A fitted model's guesses for materials that may not exist (not simulated directly):

Sc₃IrPd₂ (Cmmm, No. 65)
functional: ML-DFT-r2SCAN
shear modulus G: 44.4 GPa

Rb3ScF6 (Fm-3m)
functional: ML-DFT-r2SCAN
shear modulus G: 11.2 GPa

CaRh₂Ga₂ (P2₁/c, No. 14)
functional: ML-DFT-r2SCAN
shear modulus G: 31.4 GPa

Sr2Ca2LaNi4 (Pc)
functional: ML-DFT-r2SCAN
shear modulus G: 14.9 GPa

Na₂CdGaF₈ (P2/m, No. 10)
functional: ML-r2SCAN+U
shear modulus G: 16.0 GPa

Y4Cu2BiSbSe5 (P2/m)
functional: ML-r2SCAN+rVV10
shear modulus G: 34.2 GPa

Zr₅Sb₃ (I4/mcm, No. 140)
functional: ML-DFT-r2SCAN
shear modulus G: 54 GPa

ZnGa₅Ru₃Au₃ (C2/m, No. 12)
functional: ML-DFT-r2SCAN
shear modulus G: 53 GPa

ordered LaAl₀.₇₅Ga₀.₂₅ (Pmm2, No. 25)
functional: ML-DFT-r2SCAN
shear modulus G: 24.0 GPa

Ti₁₂Ga₄Pt₄W₁₅ (R-3m, No. 166)
functional: ML-DFT-r2SCAN
shear modulus G: 102 GPa

Zr₅Nb₆Rh₅ (Cmm2, No. 35)
functional: ML-DFT-r2SCAN
shear modulus G: 64 GPa

Ti2TaTe6 (C2/m)
functional: ML-r2SCAN+rVV10
shear modulus G: 20.7 GPa

Nb₂WRh₉ (P4/mmm, No. 123)
functional: ML-DFT-r2SCAN
shear modulus G: 167 GPa

Y₅Ta₇Nb₂Pd₃ (C2/m, No. 12)
functional: ML-DFT-r2SCAN
shear modulus G: 38.8 GPa

ScTi2Cu2Te2 (P-3m1)
functional: ML-DFT-r2SCAN
shear modulus G: 33.6 GPa

LiNbSNiB₆ (Pnma, No. 62)
functional: ML-DFT-r2SCAN
shear modulus G: 107 GPa